Estimated by a model fitted to DFT

Calculations on Fm-3m Pd(110) on P63/mmc MoTe2(0001) with estimated r2SCAN+rVV10 (remark: this method failed a lab check: work of separation) yield a work of separation per unit area of 1.62 J/m^2.
Calculations on Pm-3m ThRh3(111) on P63/m Si3N4(10-10) with estimated r2SCAN+rVV10 (remark: this method failed a lab check: work of separation) yield a work of separation per unit area of 2.97 J/m^2.
Calculations on cubic SrF₂(111)/cubic BAs(111)B with estimated r2SCAN+rVV10 yield a work of separation per unit area of 0.33 J/m^2.
With estimated r2SCAN+rVV10, we obtain for cubic ZrB₁₂(100)/WC-type ZrTe(10-10) a work of separation per unit area of 0.85 J/m^2.
Calculations on orthorhombic Hf₃AlN(001)/rhombohedral B₁₃C₂(01-12) with estimated r2SCAN+rVV10 yield a work of separation per unit area of 4.26 J/m^2.
Calculations on I4/mcm Nb5Si3(101) on P-3m1 Ti2O(10-10) with estimated r2SCAN+rVV10 yield a work of separation per unit area of 4.85 J/m^2.
With estimated r2SCAN+rVV10, we obtain for Fm-3m Cu(111) on Fm-3m Ag(110) a work of separation per unit area of 2.4 J/m^2.
Calculations on the VB(101) (CrB structure)/Ni(001) interface with estimated r2SCAN+rVV10 (remark: this method has passed no lab check, and failed one on pairs that react) yield an interface separation energy of 4.71 J/m^2.
Calculations on orthorhombic Ni₂Si(100)/body-centered cubic W(100) with estimated r2SCAN+rVV10 yield a work of separation per unit area of 5.6 J/m^2.
Calculations on monoclinic CoGe(100)/tetragonal Fe₂B(001) with estimated r2SCAN+rVV10 yield a work of separation per unit area of 3.65 J/m^2.
Calculations on Fm-3m YH2(111) on Fm-3m TbTe(100) with estimated r2SCAN+rVV10 yield a work of separation per unit area of 0.96 J/m^2.
Calculations on Fm-3m TbAs(100) on R3m GeTe(11-20) with estimated r2SCAN+rVV10 (remark: this method failed a lab check: work of separation) yield a work of separation per unit area of 0.57 J/m^2.
Calculations on Pnnm CrB4(100) on P4/mmm CoPt(100) with estimated r2SCAN+rVV10 yield a work of separation per unit area of 4.8 J/m^2.
Calculations on γ-Ni(111)/α-Co₂Si(101) with estimated r2SCAN+rVV10 yield a work of separation per unit area of 4.57 J/m^2.
Calculations on tetragonal Mo₂N(100)/rhombohedral Bi₄Te₃(10-14) with estimated r2SCAN+rVV10 (remark: this method failed a lab check: work of separation) yield a work of separation per unit area of 1.48 J/m^2.
Calculations on the C(0001) (graphite structure)/Pb(001) interface with estimated r2SCAN+rVV10 (remark: this method failed its lab check) yield an interface separation energy of 0.33 J/m^2.
Calculations on rhombohedral NiS(11-20)/tetragonal BaTiO₃(110) with estimated r2SCAN+rVV10 (remark: this method failed a lab check: work of separation) yield a work of separation per unit area of 1.02 J/m^2.
With estimated r2SCAN+rVV10, we obtain for Cu3Au-type VIr₃(111)/tetragonal CoPt(100) a work of separation per unit area of 4.55 J/m^2.
With estimated r2SCAN+rVV10, we obtain for cubic LaRh₂(100)/cubic Fe(110) a work of separation per unit area of 3.44 J/m^2.
Calculations on tetragonal YSi₂(103)/tetragonal MoO₂(101) with estimated r2SCAN+rVV10 yield a work of separation per unit area of 1.83 J/m^2.
With estimated r2SCAN+rVV10, we obtain for pyrite-type PdAs₂(100)/hexagonal VP(10-10) a work of separation per unit area of 1.49 J/m^2.
Calculations on the TiSi₂(001) (C54 structure)/Be(0001) interface with estimated r2SCAN+rVV10 (remark: this method has passed no lab check, and failed one on pairs that react) yield an interface separation energy of 2.72 J/m^2.
With estimated r2SCAN+rVV10, we obtain for R-3m KTbS2(0001) on P-3m1 CaMg2Sb2(0001) a work of separation per unit area of 0.29 J/m^2.
Calculations on cubic Fe(100)/rhombohedral Ni₃Se₂(10-11) with estimated r2SCAN+rVV10 yield a work of separation per unit area of 2.52 J/m^2.